| crystal | space group | functional | refractive index at long wavelengths |
|---|---|---|---|
| K3Lu(GaO3)2 | Pnnm | ML-r²SCAN shifted to the HSE06 gap | 1.73 |
| GaInLiI<sub>3</sub> | P2<sub>1</sub>/m, monoclinic | ML-r²SCAN+rVV10 shifted to the HSE06 gap | 2.45 |
| ordered Ba<sub>0.5</sub>Ca<sub>0.5</sub>O | Fdd2, orthorhombic | ML-r²SCAN shifted to the HSE06 gap | 1.85 |
| GeFe<sub>3</sub>C<sub>4</sub>O<sub>12</sub> | P-1, triclinic | ML-r²SCAN+U shifted to the HSE06 gap | 1.81 |
| S<sub>14</sub>H<sub>18</sub>Br<sub>4</sub>GeO<sub>2</sub> | C2/m, monoclinic | ML-r²SCAN+rVV10 shifted to the HSE06 gap | 1.98 |
| Ti<sub>9</sub>Sr<sub>2</sub>BaB<sub>12</sub>O<sub>36</sub> | P2<sub>1</sub>, monoclinic | ML-r²SCAN shifted to the HSE06 gap | 1.85 |
| C<sub>4</sub>H<sub>12</sub>InLi | P4<sub>1</sub>, tetragonal | ML-r²SCAN+rVV10 shifted to the HSE06 gap | 1.65 |
| Na<sub>3</sub>AlMo<sub>2</sub>O<sub>14</sub>P<sub>2</sub> | P-1, triclinic | ML-r²SCAN shifted to the HSE06 gap | 1.84 |
| USr<sub>3</sub>Na<sub>3</sub>S<sub>8</sub> | R-3m, rhombohedral | ML-r²SCAN+rVV10 shifted to the HSE06 gap | 2.15 |
| K2Bi2ZnS5 | Pnma | ML-r²SCAN shifted to the HSE06 gap + spin-orbit coupling | 2.76 |
| C16H12BrN | C2 | ML-r²SCAN+rVV10 shifted to the HSE06 gap | 1.85 |
| Cu<sub>4</sub>O<sub>10</sub>Se<sub>3</sub> | P-1, triclinic | ML-r²SCAN shifted to the HSE06 gap | 1.95 |
| PaFeNaO<sub>5</sub> | C2/c, monoclinic | ML-r²SCAN+U shifted to the HSE06 gap | 2.25 |
| CsGaB<sub>4</sub>H<sub>16</sub> | I4<sub>1</sub>/a, tetragonal | ML-r²SCAN shifted to the HSE06 gap | 1.549 |
| FeCoLiO<sub>3</sub> | P-1, triclinic | ML-r²SCAN+U shifted to the HSE06 gap | 2.15 |
| Ti<sub>2</sub>NaCl<sub>6</sub> | C2, monoclinic | ML-r²SCAN+U+rVV10 shifted to the HSE06 gap | 2.10 |
| Gd<sub>2</sub>Si<sub>4</sub>SO<sub>14</sub> | P-1, triclinic | ML-r²SCAN shifted to the HSE06 gap | 1.62 |
| C<sub>6</sub>H<sub>4</sub>LuF<sub>3</sub>Y<sub>2</sub>S | P-1, triclinic | ML-r²SCAN+rVV10 shifted to the HSE06 gap | 2.08 |
| Ni<sub>2</sub>Co<sub>9</sub>ZnO<sub>6</sub>F<sub>18</sub> | P4<sub>2</sub>/mnm, tetragonal | ML-r²SCAN+U shifted to the HSE06 gap | 1.87 |
| C<sub>8</sub>H<sub>13</sub>I<sub>2</sub>FO | P2<sub>1</sub>, monoclinic | ML-r²SCAN+rVV10 shifted to the HSE06 gap | 1.76 |
| ErHBrF | C2/m | ML-r²SCAN+rVV10 shifted to the HSE06 gap | 1.94 |
| Ag<sub>2</sub>MnMg<sub>3</sub>BaP<sub>2</sub>S<sub>9</sub> | P1, triclinic | ML-r²SCAN+rVV10 shifted to the HSE06 gap | 2.30 |
| ScB<sub>3</sub>S<sub>6</sub> | P-6c2, hexagonal | ML-r²SCAN+rVV10 shifted to the HSE06 gap | 2.38 |
| Bi<sub>2</sub>F<sub>7</sub> | P2<sub>1</sub>/m, monoclinic | ML-r²SCAN+rVV10 shifted to the HSE06 gap | 1.80 |